Estimates for ideal, clean interfaces

At the ML-estimated r²SCAN+rVV10 level, PtSe$_2$(0001) on top of ZrRh$_3$(110) shows a separation work of 2.02 J m⁻².
According to ML-estimated r²SCAN+rVV10, YB$_2$(10-11) on top of V$_3$Si(110) has a separation work of 3.68 J m⁻².
According to ML-estimated r²SCAN+rVV10, Fm-3m RbCl(110) on F-43m VFeSb(110) has a separation work of 0.51 J m⁻².
At the ML-estimated r²SCAN+rVV10 level, InGaP$_2$(100) [zincblende (110)] on top of PbF$_2$(110) shows a separation work of 0.95 J m⁻².
According to ML-estimated r²SCAN+rVV10, Ta(110) on BaO(001) (rock salt structure) (remark: this method failed a lab check: a work of adhesion's change between two substrates) has an ideal work of separation (W$_{sep}$) of 1.5 J m⁻².
According to ML-estimated r²SCAN+rVV10, R-3m Y2C(0001) on Fm-3m KBr(100) (remark: this method failed a lab check: work of separation) has a separation work of 0.4 J m⁻².
According to ML-estimated r²SCAN+rVV10, Er(10-10) on top of NbB(010) has a separation work of 3.47 J m⁻².
According to ML-estimated r²SCAN+rVV10, a Pt(001) coating on Ta-ended TaB$_2$(0001) (aluminium diboride structure) (remark: this method has passed no lab check, and failed one on pairs that react) has an ideal work of separation (W$_{sep}$) of 6.79 J m⁻².
At the ML-estimated r²SCAN+rVV10 level, ScGe(010) on top of Mo(110) shows a separation work of 3.12 J m⁻².
At the ML-estimated r²SCAN+rVV10 level, Pm-3m LaZn(100) on Fm-3m BaF2(111) (remark: this method failed a lab check: work of separation) shows a separation work of 0.77 J m⁻².
At the ML-estimated r²SCAN+rVV10 level, tetragonal ZrO$_2$(100) on top of HfS$_3$(001) shows a separation work of 0.62 J m⁻².
According to ML-estimated r²SCAN+rVV10, Fd-3m LaPt2(111) on P63/mmc Ta2GaC(0001) has a separation work of 3.65 J m⁻².
According to ML-estimated r²SCAN+rVV10, IrO$_2$(100) on top of LaOF(001) (remark: this method failed a lab check: work of separation) has a separation work of 2.08 J m⁻².
According to ML-estimated r²SCAN+rVV10, F-43m CuI(110) on P-4m2 InGaAs2(112) [zincblende (110)] has a separation work of 0.89 J m⁻².
According to ML-estimated r²SCAN+rVV10, Pd(100) on top of HfMo$_2$(100) has a separation work of 5.33 J m⁻².
According to ML-estimated r²SCAN+rVV10, ZrMo$_2$(100) on top of LiBr(100) (remark: this method failed a lab check: work of separation) has a separation work of 0.92 J m⁻².